# ML estimates for materials that may not exist

formula & space group & functional & remark & result \\
\hline
NbAl$_{2}$Ga$_{2}$Ni$_{2}$W & I$\bar{4}$m2, #119 & ML-r2SCAN & - & hyperbolic window width 0.000 eV \\
ZrMnSb$_{2}$ & Cmce, #64 & ML-r2SCAN & - & theoretical density 7.27 g/cm3 \\
VFe$_{9}$Sn$_{2}$ & P4/mmm, #123 & ML-r2SCAN & - & imaginary dielectric function ε$_{2}$ (interband only) at 0.75 eV 53 \\
Sr5Mn6Al9Pd20 & R-3m & ML-r2SCAN & - & negative ratio of transverse to axial strain 0.316 \\
Cu$_{14}$AlZn & P4/mmm, #123 & ML-r2SCAN & - & absorptive part ε$_{2}$ of the complex permittivity for 633 nm light 4.6 \\
amorphous ZrO$_{2}$–La$_{2}$O$_{3}$–Sc$_{2}$O$_{3}$ (87.6 mol% ZrO$_{2}$, 7.9 mol% La$_{2}$O$_{3}$, 4.5 mol% Sc$_{2}$O$_{3}$) & - & ML-r2SCAN with HSE06's shift & a learned potential made the glass; this method failed a lab check & index of refraction at 633 nm 2.161 \\
NbGe$_{4}$Se$_{6}$S$_{5}$ & Cmcm, #63 & ML-r2SCAN+rVV10 & - & negative ratio of transverse to axial strain 0.264 \\
CaSiBiPt₂Rh₅ & #160 & ML-r2SCAN & - & unscreened Drude plasma frequency ħω_p 3.52 eV \\
Bi2SrPdO6 & R3 & ML-r2SCAN & - & electron polaron coupling constant α 2.44 \\
VNi$_{5}$N & Pnna, #52 & ML-r2SCAN & - & hyperbolic window width 0.000 eV \\
PaAsS$_{4}$ & C2/m, #12 & ML-r2SCAN+rVV10 shifted to the HSE06 gap & - & refractive index n (λ → ∞) 2.87 \\
RhVWCr & F$\bar{4}$3m, #216 & ML-r2SCAN & - & Fermi-level density of states 0.608 per eV per atom \\
amorphous Zn46Te41Sn13 oxide & - & ML-r2SCAN with HSE06's shift & a learned potential made the glass; this method failed a lab check & index of refraction at 633 nm 2.074 \\
GaTa3N6 & I41/amd & ML-r2SCAN & - & specific heat at constant volume at 298 K 0.262 J/(g K) \\
MoNiPt2 & P4/mmm & ML-r2SCAN & - & volume-normalized absorption cross section of a small nanosphere in water (400–700 nm) 8.50 μm²/μm³ \\
(C$_{12}$H$_{14}$S$_{2}$)Br$_{2}$ & Cm, #8 & ML-r2SCAN+SOC & - & SOC-induced spin-splitting parameter α (conduction band) 0.0812 eV Å \\